Learned estimates of DFT results for real and hypothetical materials

According to ML-hybrid DFT (HSE06), tetragonal C8H8Br2MnN4 [I4122] has an optical permittivity ε_opt of 2.9.
At the ML-r2SCANh level, monoclinic AuGaSiO5 [P21/m] shows an optical permittivity ε_opt of 3.6.
At the ML-DFT (r2SCAN) level, hexagonal AgBO2 [P63/mmc] shows an optical permittivity ε_opt of 4.0.
According to ML-hybrid DFT (HSE06), orthorhombic Zn3(BO3)2 [Pnnm] has an optical permittivity ε_opt of 3.2.
At the ML-r2SCAN+rVV10 and HSE06 level, monoclinic SiNiGeS2N2 [C2/m] shows an optical permittivity ε_opt of 5.4.
According to ML-r2SCANh, triclinic CuZrO3 [P-1] has an optical permittivity ε_opt of 4.9.
According to ML-DFT (r2SCAN), triclinic GaCuOsO4 [P-1] has a r2SCAN-calculated ε_inf of 9.
At the ML-hybrid DFT (HSE06) level, In(PtO3)F [P21/c] shows an optical permittivity ε_opt of 5.0.
At the ML-hybrid DFT (HSE06) level, Sn(NRb2)2F2 [C2/m] shows an optical permittivity ε_opt of 3.2.
At the ML-hybrid DFT (HSE06) level, orthorhombic CaGa2O4 [Pbcm] shows an optical permittivity ε_opt of 3.5.
At the ML-hybrid DFT (HSE06) level, monoclinic Sr2V2GaHg2IrO10 [C2/m] shows an optical permittivity ε_opt of 5.1.
At the ML-hybrid DFT (HSE06) level, Cs10Na2Y2Sn3I30 [P1] shows an optical permittivity ε_opt of 3.8.